# Output of a DFT surrogate (not simulated directly)

crystal, symmetry, functional, average imaginary part of the interband relative permittivity (800–2500 nm)
orthorhombic C6Co3Si4Y6, Amm2, ML-r2SCAN meta-GGA, 20
tetragonal Al4Ge3La2Mg, P-4m2, ML-r2SCAN meta-GGA, 47
tetragonal Cu2HoSn2, I4/mmm, ML-r2SCAN meta-GGA, 27
cubic Mg3RhSr, Pm-3m, ML-r2SCAN meta-GGA, 8
Ga2CrO4, P-3m1, ML-r²SCAN+rVV10, 2
tetragonal AgBa2GeSr, P4/mmm, ML-r2SCAN meta-GGA, 14
rhombohedral As3Au2PdSr3, R3m, ML-r2SCAN meta-GGA, 10
monoclinic HoS4Sc2Y, P2/m, ML-r2SCAN meta-GGA, 3